LaSeO4 [P21/c] was studied in ML-HSE06, where its estimated energy gap equals 5.48 eV.
Cs6AlSb3 [P21/m] was studied in ML-HSE06, where its estimated energy gap equals 1.19 eV.
Within ML-HSE06, C16H15FN2Pd [C2/c] is found to have an estimated energy gap of 3.75 eV.
Within ML-HSE06, NaSiS2 [P2/c] is found to have an estimated energy gap of 3.41 eV.
SrCN2 [P-1] was studied in ML-HSE06, where its estimated energy gap equals 4.43 eV.
Within ML-HSE06, Cd5MgN9F [P1] is found to have an estimated energy gap of 1.39 eV.
Within ML-HSE06, GaNa6P3 [P-1] is found to have an estimated energy gap of 1.61 eV.
Within ML-HSE06, ZnHf2O5 [P63/mmc] is found to have an estimated energy gap of 4.38 eV.
Within ML-HSE06, CaSc2TiO6 [Fdd2] is found to have an estimated energy gap of 5.02 eV.
Within ML-HSE06 with spin-orbit coupling, PbGa3Se3O [P1] is found to have an estimated energy gap of 1.68 eV.
RhAl7Y8O24 [P-1] was studied in ML-HSE06, where its estimated energy gap equals 4.33 eV.
CrKCsBr6 [P312] was studied in ML-HSE06, where its estimated energy gap equals 0.46 eV.
Within ML-HSE06, V4Al2TiLa2Sr2O18 [C2] is found to have an estimated energy gap of 2.07 eV.
Within ML-HSE06, Cu2YTe3 [C2/m] is found to have an estimated energy gap of 0.00 eV.
SrGeSnSe3 [R32] was studied in ML-G0W0 with spin-orbit coupling, where its estimated energy gap equals 1.15 eV.
InY3Si3 [C2/m] was studied in ML-HSE06, where its estimated energy gap equals 0.00 eV.
Co3Tl6Cs4I10N2 [P-1] was studied in ML-HSE06, where its estimated energy gap equals 2.44 eV.
Within ML-HSE06, BaTlSeBr [P21] is found to have an estimated energy gap of 2.88 eV.
Within ML-HSE06, Nb6Rb3FrCl18 [P-1] is found to have an estimated energy gap of 1.49 eV.
Within ML-DD-RSH-CAM with spin-orbit coupling, InSbSe [Pbam] is found to have an estimated energy gap of 1.29 eV.
Tc4Eu5Sr5O24 [C2/m] was studied in ML-HSE06, where its estimated energy gap equals 0.04 eV.
AlPdTe4 [C2/m] was studied in ML-HSE06, where its estimated energy gap equals 0.00 eV.
Within ML-HSE06, Sr4Bi2Te [I4/mmm] is found to have an estimated energy gap of 1.08 eV.
ZnBe2Li3K3O6 [P3m1] was studied in ML-GW (G0W0 from r²SCAN), where its estimated energy gap equals 5.91 eV.
H7Ru2C8O2 [C2/c] was studied in ML-HSE06, where its estimated energy gap equals 2.29 eV.
Within ML-HSE06, AgBaPO4 [P21/m] is found to have an estimated energy gap of 4.14 eV.
Zr4YS8 [F-43m] was studied in ML-HSE06, where its estimated energy gap equals 0.00 eV.
Within ML-HSE06, TiAg3La3S8 [R-3m] is found to have an estimated energy gap of 1.90 eV.
LaBaSbO5 [P212121] was studied in ML-DD-r²SCANH with spin-orbit coupling, where its estimated energy gap equals 5.85 eV.
Within ML-HSE06, Ti3Tb4O12 [R-3] (remark: 4f levels left out) is found to have an estimated energy gap of 4.64 eV.
Within ML-HSE06, TiMg4Yb2H2O8 [Cc] is found to have an estimated energy gap of 3.30 eV.
Within ML-HSE06, NiZnGe2O6 [C2/c] is found to have an estimated energy gap of 3.61 eV.